These calculated values have been blurred a little, so none is exact.

Within approximate HSE06 + spin-orbit coupling, the impurity segregation energy from the bulk for In_i in the a-Ti0.50Ge0.50 layer of a contact to Ge (site 3, coordination 2 Ti + 8 Ge, sample 2) comes to about -0.41 eV.
Approximate HSE06 + spin-orbit coupling impurity segregation energy from the bulk for B_i in the a-Ti0.50Si0.50 layer of a contact to Si (site 1, coordination 1 Ti + 6 Si, sample 17): -0.38 eV.
Question: For As for Si in plane 2 (site 4, with 4 Si as neighbours) at a contact of amorphous Pt0.50Si0.50 on Si, sample 2, what is the impurity segregation energy from the bulk in approximate r²SCAN (Ansatz, on VASP's structure, spin orbit: False)? Answer: about -0.98 eV.
Result for Sn for Si in plane 4 (site 2, with 4 Si as neighbours) at a contact of amorphous Ti0.50Si0.50 on Si, sample 11, approximate r²SCAN (VASP, unrelaxed) level, impurity segregation energy from the bulk: 0.08 eV.
What does approximate r²SCAN (VASP, relaxed, spin orbit: False) give for the impurity segregation energy from the bulk of Sb substituting for Si in atomic layer 2 of the interface between amorphous Ti0.50Si0.50 and Si (site 3, coordinated by 1 Ti and 4 Si, sample 17)? about -0.57 eV.
At the approximate r²SCAN (VASP, unrelaxed, k points: 2) level, the impurity segregation energy from the bulk for sample 4 of the contact of amorphous Ti0.33Si0.67 on silicon with Si replaced by Ga at plane 2, site 2 (4 Si neighbours) is -0.46 eV.
For the impurity segregation energy from the bulk for B substituting for Si in atomic layer 1 of the interface between amorphous Ti0.33Si0.67 and Si (site 2, coordinated by 1 Ti and 4 Si, sample 3), the approximate r²SCAN (VASP, relaxed) value is about -0.44 eV.
We consider Ga for Si in plane 2 (site 4, with 2 Ti and 4 Si as neighbours) at a contact of amorphous Ti0.50Si0.50 on Si, sample 9, for which the approximate HSE06 + spin-orbit coupling impurity segregation energy from the bulk is -1.94 eV.
Approximate HSE06 + spin-orbit coupling impurity segregation energy from the bulk for P for Si in plane 4 (site 1, with 2 Ge and 2 Si as neighbours) at a contact of amorphous Ti0.62(Si,Ge)0.38 on Si0.5Ge0.5, sample 2: about -0.81 eV.
Evaluating the impurity segregation energy from the bulk for As substituting for Si in atomic layer 2 of the interface between amorphous Ti0.50Si0.50 and Si (site 4, coordinated by 1 Ti and 4 Si, sample 15) with approximate HSE06 + spin-orbit coupling gives about -0.48 eV.
Evaluating the impurity segregation energy from the bulk for S for Si in plane 1 (site 7, with 5 Ti and 2 Si as neighbours) at a contact of amorphous Ti0.50Si0.50 on Si, wide sample 3 with approximate r²SCAN (VASP, unrelaxed) gives about -1.80 eV.
Q: What is the approximate HSE06 + spin-orbit coupling impurity segregation energy from the bulk for P for Ge in the film (site 3, with 4 Ti, 2 Ge and 1 Si as neighbours) at a contact of amorphous Ti0.50(Si,Ge)0.50 on Si0.5Ge0.5, sample 4? A: -1.5 eV.
Within approximate HSE06 (VASP, unrelaxed), the impurity segregation energy from the bulk for the In-doped a-Ti0.50Si0.50/Si contact (wide-cell sample 8, dopant on Si site 6 in plane 4, with 4 Si neighbors) comes to about -1.04 eV.
For reference, the approximate r²SCAN (VASP, relaxed, spin orbit: False) impurity segregation energy from the bulk for sample 10 of the contact of amorphous Ti0.50Si0.50 on silicon with Si replaced by In at plane 2, site 4 (4 Si neighbours) is -1.33 eV.
With approximate HSE06 + spin-orbit coupling, the impurity segregation energy from the bulk for As for Si in plane 3 (site 1, with 2 Ge and 2 Si as neighbours) at a contact of amorphous Ti0.50(Si,Ge)0.50 on Si0.5Ge0.5, sample 6 is about -0.91 eV.
